Values estimated by a neural network for known or invented materials.

AlZnCo4Si2 [I-42m]
functional: ML-r²SCAN
average linear thermal expansion coefficient at room temperature: 10 ppm/K

Sc3BeAlGa4O13 [Imma]
functional: ML-r²SCAN
isotopically pure average lattice thermal conductivity at room temperature (r2SCAN, BTE): 13 W/(m·K)

face-centered cubic Al (111)/monoclinic Mg3P2O8 (011) stack
functional: ML-r2SCAN+rVV10 with HSE06 band edges
remark: this method failed a lab check
barrier height ΦBn: 2.3 eV

MnSiOCl [Pca2_1]
functional: ML-r2SCAN+U and HSE06
static relative permittivity: 8

Cs4AsF3 [Cmcm]
functional: ML-r2SCAN+rVV10
bulk modulus K: 22 GPa

In4(As2S6)3 [P2_1/c]
functional: ML-r2SCAN+rVV10
shear modulus: 13 GPa

PrLuO3 [Pnma]
functional: ML-r2SCAN, quasi-harmonic to first order
r2SCAN-calculated average linear thermal expansivity at room temperature: 8 ppm/K

Ba2HfTiO6 [P4mm], Ir-for-Ti substitution (Ir_Ti), growth conditions most conducive to defect formation
functional: ML-r2SCAN with HSE06 band edges
remark: further charges may be stable
midgap formation energy: 0.4 eV

BaZn2P2(10-11) [P-3m1]
functional: ML-r²SCAN
VBM depth below vacuum: 3.5 eV

Al0.64K0.22Sn0.14Ox glass
functional: ML-r2SCAN+rVV10
remark: a learned potential made the glass
mass density: 3.4 g/cm³

hexagonal V2AlC (0001)/zinc-blende SnGe (110) stack, lattice match 2
functional: ML-r2SCAN+rVV10 with HSE06 band edges
remark: this method failed a lab check
barrier height ΦBn: 0.0 eV

Fe3Si contact to AlP (001)
functional: ML-r²SCAN
interfacial energy σ: 2.1 J/m^2